ML estimates for possibly hypothetical materials (not calculations).

ML-r2SCAN+rVV10 run on Rb10O3Br4 (I4/mmm) finished: E(VB) − E(VB−1) = 0.000 eV
ML-r2SCAN+rVV10 run on C13H22O5 (P-1) finished: E(VB) − E(VB−1) = 0.047 eV
ML-DFT-r2SCAN run on Al8GaAs8At3Ir2 (Pbca) finished: E(VB) − E(VB−1) = 0.003 eV
ML-DFT-r2SCAN run on SrNdAlGeO6 (R3) finished: E(VB) − E(VB−1) = 0.007 eV
ML-r2SCAN+rVV10 run on Cd9P4H27S18Br3O12 (P21) finished: E(VB) − E(VB−1) = 0.003 eV
ML-DFT-r2SCAN run on Li10Cu5P12S12 (Pnna) finished: E(VB) − E(VB−1) = 0.003 eV
ML-r2SCAN+rVV10 run on Pb2CdBr6 (P-31m) finished: E(VB) − E(VB−1) = 0.191 eV
ML-DFT-r2SCAN run on Y2SbO5F (P1) finished: E(VB) − E(VB−1) = 0.016 eV
ML-r2SCAN+rVV10 run on Li2BaTe2 (I4/mmm) finished: E(VB) − E(VB−1) = 0.257 eV
ML-r2SCAN+rVV10 run on K4OBrI (Cmcm) finished: E(VB) − E(VB−1) = 0.002 eV
ML-DFT-r2SCAN run on KNa2V5Pb3S12 (P1) finished: E(VB) − E(VB−1) = 0.119 eV
ML-DFT-r2SCAN run on Ge2OF2 (P21) finished: E(VB) − E(VB−1) = 0.439 eV
ML-DFT-r2SCAN run on Cs2LiY3TiS8 (I4mm) finished: E(VB) − E(VB−1) = 0.004 eV
ML-DFT-r2SCAN run on Rb5Zr2F13 (C2/m) finished: E(VB) − E(VB−1) = 0.001 eV
ML-r2SCAN+rVV10 run on Bi2OSe2 (C2/m) finished: E(VB) − E(VB−1) = 0.199 eV
ML-DFT-r2SCAN run on CdB2C2 (Pnnm) finished: E(VB) − E(VB−1) = 0.136 eV
ML-r2SCAN+rVV10 run on CsAsF6 (R-3) finished: E(VB) − E(VB−1) = 0.002 eV
ML-DFT-r2SCAN run on Na3NbO4 (Fdd2) finished: E(VB) − E(VB−1) = 0.001 eV
ML-r2SCAN+rVV10 run on Si12H10Cl2HgN4 (P-1) finished: E(VB) − E(VB−1) = 0.139 eV
ML-DFT-r2SCAN run on Nd2Hf2O5S2 (I4/mmm) finished: E(VB) − E(VB−1) = 0.000 eV
ML-r2SCAN+rVV10 run on RbLaSeS (R3m) finished: E(VB) − E(VB−1) = 0.000 eV
ML-DFT-r2SCAN run on huntite (CaMg3(CO3)4) finished: E(VB) − E(VB−1) = 0.082 eV
ML-DFT-r2SCAN run on K3LaAs2 (P-3m1) finished: E(VB) − E(VB−1) = 0.085 eV
ML-r2SCAN+rVV10 run on Rb8In2O7 (P21/c) finished: E(VB) − E(VB−1) = 0.000 eV
ML-r2SCAN+rVV10 run on PbCPH6Cl3 (Pm) finished: E(VB) − E(VB−1) = 1.429 eV
ML-DFT-r2SCAN run on BaThTeO6 (P312) finished: E(VB) − E(VB−1) = 0.044 eV
ML-DFT-r2SCAN run on LiLu4AgO8 (Cmmm) finished: E(VB) − E(VB−1) = 0.089 eV
ML-r2SCAN+rVV10 run on Na4TlCrIn2O8 (I-4) finished: E(VB) − E(VB−1) = 0.317 eV
ML-r2SCAN+rVV10 run on TlP2 (P21/c) finished: E(VB) − E(VB−1) = 0.341 eV
ML-r2SCAN+rVV10 run on ordered NaSn0.5Ge0.5Se2 (Pmn21) finished: E(VB) − E(VB−1) = 0.009 eV
ML-DFT-r2SCAN run on KNaNi2O4 (P21/c) finished: E(VB) − E(VB−1) = 0.006 eV
ML-DFT-r2SCAN run on K3CaSr2F9 (Amm2) finished: E(VB) − E(VB−1) = 0.002 eV